Learned estimates of DFT results for possibly hypothetical materials

SnCa₃O₅ in P1, No. 1
functional: ML-r2SCAN meta-GGA
effective hole mass: 5 m_0

SrPu2·2H2O in C2/c
functional: ML-r2SCAN meta-GGA
effective hole mass: 10 m_0

Sr2InCu2NbO8 in I4/mcm
functional: ML-r2SCAN meta-GGA
effective hole mass: 0.9 m_0

In₃AsS₆ in Cm, No. 8
functional: ML-r2SCAN+rVV10
effective hole mass: 1.1 m_0

CaMg₁₅Si₂Sn₆ in Pban, No. 50
functional: ML-r2SCAN meta-GGA
effective hole mass: 0.3 m_0

UCeNa₂As₄ in Pmm2, No. 25
functional: ML-r2SCAN+rVV10
effective hole mass: 1.6 m_0

RbCrSnS4 in Pm
functional: ML-r2SCAN meta-GGA
effective hole mass: 1.5 m_0

Cs₅Br₄F in I4/mmm, No. 139
functional: ML-r2SCAN+rVV10
effective hole mass: 4 m_0

Ra₂Mn₃Se₆O₁₈ in P2₁/c, No. 14
functional: ML-r2SCAN+U
effective hole mass: 21 m_0

Ge8H8OS in P21/c
functional: ML-r2SCAN+rVV10
effective hole mass: 1.1 m_0

RuInNiLaO₆ in R3, No. 146
functional: ML-r2SCAN+U
effective hole mass: 5 m_0

AlAuIn₂Cl₆ in C2, No. 5
functional: ML-r2SCAN+rVV10
effective hole mass: 2.0 m_0